an ML model of the study of adsorption in HSE06 (starting from r2SCAN+rVV10's structures) predicts that a Ti4Co3(112) slab [No. 12] has an E_ads(H) from HSE06 of -1.1 eV. an ML model of the study of adsorption in HSE06+D4 (starting from r2SCAN+rVV10's structures) predicts that a Zr4CaP5(0001) slab [No. 166] has an energy change on oxygen adsorption using the HSE06 hybrid functional with Grimme's D4 dispersion of -1.1 eV. an ML model of the study of adsorption in HSE06 (starting from r2SCAN's structures) predicts that the (201) surface of Co2Fe5 [C2/c] has a COOH adsorption energy (HSE06) of -1.4 eV. ML-RPBE predicts that a Ni3In12AlO16(130) slab [No. 43] has an OOH adsorption energy (RPBE) of 3.3 eV. an ML model of the study of adsorption in HSE06 (starting from r2SCAN+rVV10's structures) gives the (0001) surface of BaB2Te4 [R-3m] a CO adsorption energy (HSE06) of -0.1 eV. ML-RPBE predicts that an Al3Ti5Mg(10-10) slab [No. 193] has a DFT (RPBE) adsorption energy for H* of -1.1 eV. an ML model of the study of adsorption in HSE06+D4 (starting from r2SCAN's structures) predicts that the (01-1) surface of C6H15ClN4O2 [P1] has an adsorption energy E_ads of H2O calculated using HSE06 with the D4 dispersion correction of -0.7 eV. ML-RPBE gives an IrCoTi3Lu(101) slab [No. 6] a DFT (RPBE) adsorption energy for N* of -2.3 eV. ML-r2SCAN predicts that a Co13Y3B2(10-10) slab [No. 191] has an energy of fluorine adsorption with the regularized-restored SCAN (r²SCAN) functional of -2.5 eV. ML-r2SCAN gives the (111) surface of LiTiCoSi [F-43m] an energy of oxygen adsorption with the regularized-restored SCAN (r²SCAN) functional of -2.5 eV. an ML model of the study of adsorption in HSE06+D4 (starting from r2SCAN's structures) gives a Be2GeSiN4(100) slab [No. 82] an energy change on oxygen adsorption using the HSE06 hybrid functional with Grimme's D4 dispersion of -0.6 eV. an ML model of the study of adsorption in HSE06+D4 (starting from r2SCAN's structures) gives a TaCa3Ge5(100) slab [No. 7] an adsorption energy E_ads of CO calculated using HSE06 with the D4 dispersion correction of -1.2 eV.